Predictions of a model fitted to DFT for known or invented materials (not simulated directly)

| compound | symmetry | system | theory | remark | result |
|---|---|---|---|---|---|
| hexagonal CaIn2P2 (0001)/monoclinic Li3TaO4 (001) | - | - | ML-r2SCAN+rVV10 | this method failed a lab check | work of separation (WoS) 0.8 J/m2 |
| tetragonal TiAl3 (001) on a trigonal MgBr2 (0001) substrate | - | - | ML-r2SCAN+rVV10 with HSE06 band edges | this method failed a lab check | φBn 1.2 eV |
| Br2Si2O7 | #227 | bromine vacancy, under the most favorable growth conditions for the defect | ML-r2SCAN with HSE06 band edges | further charges may be stable | formation energy (EF = Eg/2) 1.5 eV |
| CuNiAlBr6 | #146 | - | ML-r2SCAN | - | modulus of rigidity (G) 8 GPa |